# Predictions of a model fitted to DFT for materials that may not exist

Crystal  Theory  Remark  Conduction band discontinuity ΔEc (positive if higher in the second layer) [eV]
interface of In0.3125Ga0.6875As0.375Sb0.625 with InxGa1−xAs (x = 0.875), pseudomorphic on InP(001)  ML-HSE06+SOC  this method failed a lab check  -0.56
interface of InAs with GaAs1−xPx (x = 0.4375), pseudomorphic on MgS0.25Se0.75(001)  ML-HSE06+SOC  this method failed a lab check  0.69
interface of AlxGa1−xAs (x = 0.5) with In0.0625Al0.25Ga0.6875As, pseudomorphic on GaAs(001)  ML-HSE06+SOC  this method failed a lab check  -0.24
interface of AlP1−xSbx (x = 0.625) with InP1−xSbx (x = 0.1875), pseudomorphic on GaAs(001)  ML-HSE06+SOC  this method failed a lab check  -0.22
Mg0.125Cd0.1875Zn0.6875O/Mg0.375Zn0.625O on Al0.1875Ga0.8125N(10−10)  ML-HSE06+SOC  this method failed a lab check  0.75
interface of AlAs0.375P0.375Sb0.25 with In0.25Al0.25Ga0.5As0.4375Sb0.5625, pseudomorphic on InP(001)  ML-HSE06+SOC  this method failed a lab check  0.18
interface of InxGa1−xSb (x = 0.25) with MgS0.5Se0.25Te0.25, pseudomorphic on GaSb(110)  ML-HSE06+SOC  this method failed a lab check  0.31
interface of GaAs1−xSbx (x = 0.6875) with AlAs1−xSbx (x = 0.875), pseudomorphic on GaSb(110)  ML-HSE06+SOC  this method failed a lab check  0.88
In0.625Ga0.375As0.5625P0.4375/In0.25Al0.75As0.1875Sb0.8125 on InP(001)  ML-HSE06+SOC  this method failed a lab check  0.75
interface of ZnxCd1−xSe (x = 0.4375) with InxAl1−xAs (x = 0.4375), pseudomorphic on InP(110)  ML-HSE06+SOC  this method failed a lab check  0.46
interface of In0.125Ga0.875As0.25Sb0.75 with AlP, pseudomorphic on GaSb(001)  ML-HSE06+SOC  this method failed a lab check  -0.16
MgS/GaAs0.8125Sb0.1875 on Si(001)  ML-HSE06+SOC  this method failed a lab check  -0.41